Estimated by a model fitted to DFT

4H-SiC in P63mc, Cl on C's site next to F on C's site by ML-hybrid DFT (HSE06) => association energy (energy cost of separating the pair) for (Cl_C–F_C)^+3 formed from Cl_C^+2 + F_C^+1 0.51 eV
cubic Y2O3 in Ia-3, copper at an interstitial site next to a calcium-for-yttrium substitution (Cu_i–Ca_Y) by ML-predicted hybrid DFT (HSE06) => association energy (energy cost of separating the pair) for Fermi energy at mid-gap 0.5 eV
GaAs, titanium-for-gallium substitution next to a tellurium-for-arsenic substitution (Ti_Ga–Te_As) by estimated hybrid DFT (HSE06) => association energy (energy cost of separating the pair) for neutral defects 0.15 eV
Ge, chromium at an interstitial site next to a substitutional tin dopant (Cr_i–Sn_Ge) by surrogate hybrid DFT (HSE06) => association energy (energy cost of separating the pair) for neutral defects 0.05 eV
zinc-blende SiGe in F-43m, carbon-for-silicon substitution next to an aluminum-for-germanium substitution (C_Si–Al_Ge), an ordered alloy by ML-predicted hybrid DFT (HSE06) => association energy (energy cost of separating the pair) for (Al_Ge–C_Si)^-1 formed from Al_Ge^-1 + C_Si^0 0.38 eV
TaLiO3 in R3c, strontium diffusing interstitially, rhombohedral, doubly positive by ML-predicted DFT (r2SCAN) => migration barrier 1.92 eV
A-La2O3, lanthanum vacancy next to a lutetium-for-lanthanum substitution (V_La–Lu_La) by ML-hybrid DFT (HSE06) (remark: shallow levels aren't counted) => (-1/-3) transition level above the valence band 1.68 eV
Al2O3 in C2/m, Cu migration by the interstitial mechanism, θ-phase, charge +2 by ML-predicted DFT (r2SCAN) => migration barrier 0.26 eV
tetragonal TiSrO3, nitrogen at an interstitial site next to a gallium-for-strontium substitution (N_i–Ga_Sr) by surrogate hybrid DFT (HSE06) => association energy (energy cost of separating the pair) for Fermi level at the host's own trapped hole's level 1.02 eV
CdTe, indium-for-cadmium substitution next to a hafnium-for-cadmium substitution (In_Cd–Hf_Cd) by estimated hybrid DFT (HSE06) (remark: shallow levels aren't counted) => (+3/+1) transition level below the conduction band 0.3 eV
m-HfO2, sodium at an interstitial site next to a zirconium-for-hafnium substitution (Na_i–Zr_Hf) by surrogate hybrid DFT (HSE06) => association energy (energy cost of separating the pair) for neutral defects 0.33 eV
beta-Si3N4 in P6_3/m, rhenium-for-silicon substitution next to a niobium-for-silicon substitution (Re_Si–Nb_Si) by surrogate hybrid DFT (HSE06) (remark: shallow levels aren't counted) => (+2/+1) double donor level above the valence band 2.01 eV
cubic BN, germanium-for-boron substitution next to a carbon-for-nitrogen substitution (Ge_B–C_N) by ML-predicted hybrid DFT (HSE06) (remark: shallow levels aren't counted) => (+1/0) donor level above the valence band 0.33 eV
CuAu-I ordered InGaAs2 in P-4m2, Be on In's site next to interstitial Fe, an ordered alloy by ML-hybrid DFT (HSE06) => association energy (energy cost of separating the pair) for neutral defects 1.15 eV
MgO, oxygen vacancy next to a chlorine-for-oxygen substitution (V_O–Cl_O) by ML-hybrid DFT (HSE06) (remark: shallow levels aren't counted) => (+1/0) donor level above the valence band 6.4 eV
AlN, carbon at an interstitial site next to a gallium-for-aluminum substitution (C_i–Ga_Al) by ML-hybrid DFT (HSE06) (remark: shallow levels aren't counted) => (+2/+1) double donor level above the valence band 1.74 eV
bromellite (BeO), lithium at an interstitial site next to a silicon-for-oxygen substitution (Li_i–Si_O) by estimated hybrid DFT (HSE06) => association energy (energy cost of separating the pair) for (Si_O–Li_i)^+5 formed from Si_O^+4 + Li_i^+1 -1.63 eV
rutile SnO2 in P4_2/mnm, antisite tin on the oxygen sublattice next to a scandium-for-tin substitution (Sn_O–Sc_Sn) by ML-hybrid DFT (HSE06) => association energy (energy cost of separating the pair) for (Sc_Sn–Sn_O)^-1 formed from Sc_Sn^-1 + Sn_O^0 0.53 eV
wurtzite ZnO in P63mc, C on O's site next to interstitial Zn by estimated hybrid DFT (HSE06) => association energy (energy cost of separating the pair) for neutral defects 2.67 eV
α-quartz SiO2 in P3221, Cu on Si's site next to Ga on Si's site by ML-predicted hybrid DFT (HSE06) => association energy (energy cost of separating the pair) for (Cu_Si–Ga_Si)^-2 formed from Cu_Si^-1 + Ga_Si^-1 -0.19 eV
Si, copper at an interstitial site next to a substitutional gold dopant (Cu_i–Au_Si) by ML-predicted hybrid DFT (HSE06) => association energy (energy cost of separating the pair) for (Au_Si–Cu_i)^0 formed from Au_Si^-1 + Cu_i^+1 0.87 eV
bixbyite In2O3 in Ia-3, Ti on In's site next to interstitial Na by surrogate hybrid DFT (HSE06) => association energy (energy cost of separating the pair) for (Ti_In–Na_i)^+2 formed from Ti_In^+1 + Na_i^+1 -0.21 eV
rhombohedral AlLaO3, zinc-for-lanthanum substitution next to a tantalum-for-aluminum substitution (Zn_La–Ta_Al) by ML-estimated hybrid DFT (HSE06) (remark: shallow levels aren't counted) => (+2/+1) double donor level above the valence band 0.26 eV
Cu2O in Pn-3m, gallium diffusing interstitially, cuprite, triply positive by estimated hybrid DFT (HSE06) => migration barrier 0.58 eV